Machine-learning estimates for possibly hypothetical materials.

When Hf4Mg2Al3Au9 (#65) is calculated with ML-r2SCAN meta-GGA, the density is 13.6 g/cm³. When Li2Mn2Si3O9 (#7) is calculated with ML-r2SCAN meta-GGA, the Young's modulus is 97 GPa. When CdGaPS (#160) is calculated with ML-r2SCAN + SOC, the valence spin splitting is 0.01 meV. When Cs9K10Mg14NiAs16 (I4/mmm) is calculated with ML-r2SCAN + SOC, the valence spin splitting is 0.00 meV.